ML-r2SCAN meta-GGA gives crystalline W3TiN4 on a-HfO2 (remark: a learned potential made the glass; this method failed a lab check) an effective work function of 4.21 eV. ML-r²SCAN+rVV10 gives monolayer InSe on Ir(100) a unrelaxed work of separation of 2.04 J/m². ML-r2SCAN meta-GGA predicts that a neutral Dy vacancy in DyRuRh2 in Pbcm (Dy-rich) has a defect formation energy of 4.60 eV. ML-r²SCAN and r²SCAN+rVV10 predicts that Ba2TeS2 in Immm has a static permittivity of 12.8. ML-PBEsol+U gives MgCdSb4H12F12 in P-1 a static permittivity of 6.9. ML-r²SCAN+rVV10 predicts that Sc5AgP8Se14 in P-1 has a hole mass of 2.19 m_e. ML-r²SCAN with HSE06 band edges gives YTe/GaAs(110) (remark: this method failed a lab check) an electron barrier of 0.61 eV. ML-r²SCAN with HSE06 band edges gives NiAs/AlN(0001) (remark: this method failed a lab check) an electron barrier of 2.15 eV. ML-r2SCAN meta-GGA gives amorphous Mg40La34As26 oxide (remark: a learned potential made the glass) a formation energy of -2.94 eV/atom. ML-r2SCAN meta-GGA gives a stack with a mixed oxide of phosphorus (50%) and strontium (50%) between amorphous SiO2 and amorphous HfO2 (remark: a learned potential made the glass; this method failed a lab check; the HfO2 is largely crystalline) a threshold shift of -0.692 V. ML-r2SCAN meta-GGA predicts that Y2Co2Ga in P63/mmc has a plasma frequency of 2.51 eV. ML-r²SCAN+U gives Sc11RhS12O48 in P2/m a bulk modulus of 89 GPa. ML-HSE06 with spin–orbit coupling gives the ZnSe/Hg0.375Mg0.625S0.8125Te0.1875 heterojunction, coherently strained to (001)-oriented InP (remark: this method failed a lab check) an electron barrier from the first layer into the second of -0.49 eV. ML-r²SCAN+rVV10 gives PbF2(110) grown on NbRuSb(110) (remark: this method failed a lab check) a work of separation of 1.58 J/m². ML-r2SCAN meta-GGA gives amorphous La53B47 oxynitride with 50% N (remark: a learned potential made the glass) a static dielectric constant of 19.6. ML-r²SCAN+rVV10 gives Ca2Ag2BiSb in Cmcm an estimated band gap of 0.00 eV. ML-r2SCAN meta-GGA gives Pr2(HAsO3)3·H2O in P2_1/c an energy of formation of -1.80 eV per atom. ML-r²SCAN+rVV10 with HSE06 band edges gives Al(100) on an In2S3(001) substrate (remark: this method failed a lab check) an electron barrier of -0.12 eV. ML-r2SCAN meta-GGA gives CaPdAl intermetallic in Pnma a bulk modulus of 75 GPa. ML-r²SCAN with HSE06 band edges gives YAg/Si(110), with interfacial As (remark: this method failed a lab check) an electron barrier of 0.31 eV. ML-r2SCAN meta-GGA predicts that the gold bismuth antimonide Au4BiSb3 in Pm-3m has a bulk modulus of 92 GPa. ML-r2SCAN meta-GGA predicts that a (0001) slab of Ba2GaRe3Mo6W3 in P3 has a work function of 2.13 eV. ML-r²SCAN+rVV10 gives amorphous AlHfON (26.4 at.% Al, 13.6 at.% Hf, 46.2 at.% O and 13.8 at.% N) (remark: a learned potential made the glass) a formation energy of -2.91 eV/atom. ML-HSE06 hybrid DFT gives a (10-14) slab of BeSi2C2 in R3m (from the bulk band edges) an ionization potential of 5.21 eV. ML-r²SCAN+rVV10 gives C16H12BrTiO3 in P-1 a mean electron mass of 10.1 electron masses. ML-r²SCAN+rVV10 predicts that amorphous aluminum titanium tantalum zirconium oxide (Al0.81Ti0.11Ta0.04Zr0.04O1.615) (remark: a learned potential made the glass) has a density of 3.69 g/cm³. ML-r²SCAN+rVV10 gives Cu2SiSe3(010) grown on PtSi(101) (remark: this method failed a lab check) a work of separation of 1.42 J/m². ML-DD-RSH-CAM predicts that a Cl_Se center in cesium gallium selenide Cs2Ga4Se13 in P2_1/c (remark: further charges may be stable) has a transition level above valence band (+1/0) of 1.03 eV. ML-r²SCAN with hybrid band edges predicts that the GaN–a-Hf0.6Pr0.4O1.8 interface (remark: a learned potential made the glass; this method failed a lab check; 4f levels left out) has an electron barrier of 1.78 eV. ML-HSE06 hybrid DFT gives CaCdSe2 in P4/nmm an estimated band gap of 1.85 eV. ML-r2SCAN meta-GGA gives a (01-11) slab of calcium zinc nitride CaZn2N2 in P-3m1 an ionization potential of 3.30 eV. ML-DD-RSH-CAM gives F vacancy in CaPdF6 in R-3 (remark: further charges may be stable) a transition level above valence band (0/-1) of 7.07 eV.